A fitted model's guesses for possibly hypothetical materials.

We ran ML-r²SCAN on AlTh4 (I4/m) and found that its maximum ρλ over the transport axes is 13.1 ×10⁻¹⁶ Ω m².
We ran ML-r²SCAN on CoMn2NPt (P4/mmm) and found that its maximum ρλ over the transport axes is 24.1 ×10⁻¹⁶ Ω m².
We ran ML-r²SCAN on Co2Cu3La (P6/mmm) and found that its maximum ρλ over the transport axes is 25.4 ×10⁻¹⁶ Ω m².
When Au2Mg2Y (I4/mmm) is calculated with ML-r²SCAN, the maximum ρλ over the transport axes is 12.6 ×10⁻¹⁶ Ω m².
When CrIrSc (C2/m) is calculated with ML-r²SCAN, the maximum ρλ over the transport axes is 35.3 ×10⁻¹⁶ Ω m².
When CuTe2 (P-6m2) is calculated with ML-r2SCAN+rVV10, the maximum ρλ over the transport axes is 13.0 ×10⁻¹⁶ Ω m².
We ran ML-r2SCAN+rVV10 on Nd3GeAs (P21/m) and found that its maximum ρλ over the transport axes is 71 ×10⁻¹⁶ Ω m².
When AlGa2Ir (Cmcm) is calculated with ML-r²SCAN, the maximum ρλ over the transport axes is 23.4 ×10⁻¹⁶ Ω m².
When AlHfY (Cmcm) is calculated with ML-r²SCAN, the maximum ρλ over the transport axes is 38.1 ×10⁻¹⁶ Ω m².
We ran ML-r²SCAN on Au6RuZn5 (Cmmm) and found that its maximum ρλ over the transport axes is 17.9 ×10⁻¹⁶ Ω m².
We ran ML-r²SCAN on HfSc6TeC4 (P-31m) and found that its maximum ρλ over the transport axes is 157 ×10⁻¹⁶ Ω m².
We ran ML-r²SCAN on Ti2GaN (R-3m) and found that its maximum ρλ over the transport axes is 17.1 ×10⁻¹⁶ Ω m².
When Ba4Ca5 (I4/mmm) is calculated with ML-r²SCAN, the maximum ρλ over the transport axes is 58 ×10⁻¹⁶ Ω m².
When OsPtSi (Pmmn) is calculated with ML-r²SCAN, the maximum ρλ over the transport axes is 34.6 ×10⁻¹⁶ Ω m².
We ran ML-r²SCAN on CaNiPd4 (P-6m2) and found that its maximum ρλ over the transport axes is 16.3 ×10⁻¹⁶ Ω m².
When CdS3Te4Y8 (R-3m) is calculated with ML-r2SCAN+rVV10, the maximum ρλ over the transport axes is 48.0 ×10⁻¹⁶ Ω m².
We ran ML-r²SCAN on Ga2Ge2La (P4/nmm) and found that its maximum ρλ over the transport axes is 72 ×10⁻¹⁶ Ω m².
We ran ML-r²SCAN on Ca2MgNTh (P4/mmm) and found that its maximum ρλ over the transport axes is 35.2 ×10⁻¹⁶ Ω m².
We ran ML-r²SCAN on Cs2Li2As (P-3m1) and found that its maximum ρλ over the transport axes is 225 ×10⁻¹⁶ Ω m².
We ran ML-r²SCAN on Pd2Sn3Th (R3) and found that its maximum ρλ over the transport axes is 32.7 ×10⁻¹⁶ Ω m².
We ran ML-r²SCAN on Hf3GaN (Cmcm) and found that its maximum ρλ over the transport axes is 34.7 ×10⁻¹⁶ Ω m².
When As4Co16PdPt (C2/m) is calculated with ML-r²SCAN, the maximum ρλ over the transport axes is 22.2 ×10⁻¹⁶ Ω m².
When IrPd12Fe3 (P1) is calculated with ML-r²SCAN, the maximum ρλ over the transport axes is 20.1 ×10⁻¹⁶ Ω m².
When AlAu2Sr2 (C2/c) is calculated with ML-r²SCAN, the maximum ρλ over the transport axes is 28.7 ×10⁻¹⁶ Ω m².